Estimates for ideal, clean interfaces

ML-r2SCAN+rVV10 run on hexagonal Ta5N6 (0001) grown on hexagonal Ta4AlC3 (0001) finished: work of separation = 2.64 J/m²
ML-r2SCAN+rVV10 run on Fm-3m NdTe(100) on I4/m Nb5Se4(100) finished: work of separation = 0.54 J/m²
ML-r2SCAN+rVV10 run on body-centered cubic Li (110) grown on cubic Pd3Sn (100) finished: work of separation = 3 J/m²
ML-r2SCAN+rVV10 run on B1 NdTe (100) grown on cubic Ta3Al2C (100) finished: work of separation = 1.96 J/m²